Within ML-r2SCAN+rVV10 with HSE06 band edges, Tm2O2S(0001) with a SrMg2Bi2(0001) overlayer, fit 3 (remark: 4f levels left out) is found to have a barrier height for electrons going from Tm2O2S to SrMg2Bi2 of -0.5 eV.
Y2Ti2O7(110) with a RbBr(100) overlayer, fit 2 was studied in ML-r2SCAN+rVV10 with HSE06 band edges, where its barrier height for electrons going from Y2Ti2O7 to RbBr equals 1.0 eV.
Ba4Nb2O9(10-12) [P6_3/m] with a CdSnAs2(110) overlayer was studied in ML-r2SCAN+rVV10 with HSE06 band edges, where its barrier height for electrons going from Ba4Nb2O9 to CdSnAs2 equals -2.3 eV.
Within ML-r2SCAN+rVV10 with HSE06 band edges, ScAl3N4(010) [wurtzite (11-20)] with an In2Ge2O7(110) overlayer is found to have a barrier height for electrons going from ScAl3N4 to In2Ge2O7 of -2.8 eV.
Within ML-r2SCAN+rVV10 with HSE06 band edges, ferroelectric orthorhombic HfO2(100) with an Ag2BaSnSe4(001) overlayer is found to have a barrier height for electrons going from HfO2 to Ag2BaSnSe4 of -1.6 eV.
Bi2Te2Se(0001) with a Xe(100) overlayer was studied in ML-r2SCAN+rVV10 with HSE06 band edges, where its barrier height for electrons going from Bi2Te2Se to Xe equals 4.0 eV.
Within ML-r2SCAN+rVV10 with HSE06 band edges, P-4m2 HgCdTe2(100) [zincblende (110)] on R-3c PrAlO3(11-20) (remark: 4f levels left out) is found to have a barrier height for electrons going from PrAlO3 to HgCdTe2 of -2.2 eV.
MgS(100) with a Hf2N2S(0001) overlayer was studied in ML-r2SCAN+rVV10 with HSE06 band edges, where its barrier height for electrons going from MgS to Hf2N2S equals -1.4 eV.
Within ML-r2SCAN+rVV10 with HSE06 band edges, Fm-3m PbSe(111) on P42/mnm TiO2(110) is found to have a barrier height for electrons going from TiO2 to PbSe of 0.1 eV.
cubic LaAlO3(110) with a MgRh2O4(100) overlayer was studied in ML-r2SCAN+rVV10 with HSE06 band edges, where its barrier height for electrons going from LaAlO3 to MgRh2O4 equals -0.6 eV.
Within ML-r2SCAN+rVV10 with HSE06 band edges, OsAl2(001) with a Si(100) overlayer is found to have a barrier height for electrons going from OsAl2 to Si of 0.3 eV.
AgAlO2(10-10) with a MgCl2(0001) overlayer was studied in ML-r2SCAN+rVV10 with HSE06 band edges, where its barrier height for electrons going from AgAlO2 to MgCl2 equals 1.7 eV.